Estimates from a network trained on simulations for real and hypothetical materials.

crystal; symmetry; method; direct absorption onset at α = 1 μm⁻¹ [eV]
monoclinic TmB12H12; C2/c, monoclinic; ML-r²SCAN shifted to the HSE06 gap; 1.73
triclinic Mg2MoSe3; P-1, triclinic; ML-r²SCAN+rVV10 shifted to the HSE06 gap; 1.65
rhombohedral Rb4MnBr6; R-3c, rhombohedral; ML-r²SCAN+U+rVV10 shifted to the HSE06 gap; 5.16
rhombohedral LiNbF6; R-3, rhombohedral; ML-r²SCAN shifted to the HSE06 gap; 7.71
rhombohedral AsBe2VF8; R-3, rhombohedral; ML-r²SCAN+U shifted to the HSE06 gap; 3.56
Sn6H8N2O6; C2/c; ML-r²SCAN+rVV10 shifted to the HSE06 gap; 2.74
monoclinic Li2Mn2Sb4Se3S8; C2/m, monoclinic; ML-r²SCAN+rVV10 shifted to the HSE06 gap; 1.64
tetragonal CeO2; I41/amd, tetragonal; ML-r²SCAN shifted to the HSE06 gap; 3.67
monoclinic TlAgPuS3; P21/m, monoclinic; ML-r²SCAN shifted to the HSE06 gap; 1.17
tetragonal RaIF; P4/nmm, tetragonal; ML-r²SCAN shifted to the HSE06 gap+SOC; 5.27
triclinic SrCu(GeO3)2; P-1, triclinic; ML-r²SCAN shifted to the HSE06 gap; 4.16
hexagonal Ga3MgAlS7; P63, hexagonal; ML-r²SCAN shifted to the HSE06 gap; 3.55
tetragonal LiGaSnSe4; I-4, tetragonal; ML-r²SCAN+rVV10 shifted to the HSE06 gap; 2.60
monoclinic C12H20N2O2; C2/c, monoclinic; ML-r²SCAN+rVV10 shifted to the HSE06 gap; 5.06
FrAuCl4; C2/c; ML-r²SCAN+rVV10 shifted to the HSE06 gap; 3.21
Tl2RaCdCl6; P4mm; ML-r²SCAN+rVV10 shifted to the HSE06 gap; 4.79
monoclinic Mn6OF11; C2, monoclinic; ML-r²SCAN+U shifted to the HSE06 gap; 1.77
Cs2In2Sb2O7; P-3m1; ML-r²SCAN shifted to the HSE06 gap; 4.36
triclinic Ge32H30CoI2O10; P-1, triclinic; ML-r²SCAN+rVV10 shifted to the HSE06 gap; 2.37
monoclinic Ba2HgO2Cl2; C2/m, monoclinic; ML-r²SCAN shifted to the HSE06 gap; 5.35
rhombohedral Li2Ta4O11; R-3, rhombohedral; ML-r²SCAN shifted to the HSE06 gap; 5.29
V4Mo2Se7S4; P3m1; ML-r²SCAN+rVV10 shifted to the HSE06 gap; 1.14
orthorhombic Mg3O2S; Pmm2, orthorhombic; ML-r²SCAN+rVV10 shifted to the HSE06 gap; 4.27
tetragonal K2GeCl6; P4/mnc, tetragonal; ML-r²SCAN+rVV10 shifted to the HSE06 gap; 3.99